Surrogate-model predictions (not simulated directly):

Al2Te3 (space group I41/amd), at 300 K | ML-r²SCAN | κL,c 2.0 W m-1 K-1
Sr3CoON2 (space group P4/mmm), at 300 K | ML-r²SCAN | κL,c 6 W m-1 K-1
Ca1 Cs1 F1 H2 (space group No. 123), at 300 K | ML-r²SCAN | κL,c 3.5 W m-1 K-1
Ba1 Ge4 N7 Yb1 (space group No. 186), at 300 K | ML-r²SCAN | κL,c 9 W m-1 K-1
Ca3 Lu1 O6 S6 Sn1 Sr2 (space group No. 2), at 300 K | ML-r²SCAN | κL,c 1.6 W m-1 K-1
HgAl2O4 (space group I-4), at 300 K | ML-r²SCAN | κL,c 3.0 W m-1 K-1
Br14 Ir1 Mn3 Tl4 (space group No. 163), at 300 K | ML-r2SCAN+U+rVV10 | κL,c 0.4 W m-1 K-1
SrYAgTe2Se (space group Cmcm), at 300 K | ML-r2SCAN+rVV10 | κL,c 1.4 W m-1 K-1
K1 P1 S4 Sr1 (space group No. 4), at 300 K | ML-r²SCAN | κL,c 0.5 W m-1 K-1
LuGe8Bi3S16 (space group Pnma), at 300 K | ML-r2SCAN+rVV10 | κL,c 0.7 W m-1 K-1
ZrHTeBr (space group R3m), at 300 K | ML-r2SCAN+rVV10 | κL,c 2.6 W m-1 K-1
Mg15 Mn3 O31 Pt1 Ti4 (space group No. 35), at 300 K | ML-r²SCAN | κL,c 9 W m-1 K-1
Rb2Mn3S4 (space group Ibam), at 300 K | ML-r2SCAN+rVV10 | κL,c 1.5 W m-1 K-1
Al1 K1 S2 (space group No. 15), at 300 K | ML-r2SCAN+rVV10 | κL,c 3.0 W m-1 K-1
Ge3O3N2 (space group Cmcm), at 300 K | ML-r²SCAN | κL,c 21 W m-1 K-1
Ag1 Ga1 Mg2 S4 (space group No. 121), at 300 K | ML-r2SCAN+rVV10 | κL,c 3.2 W m-1 K-1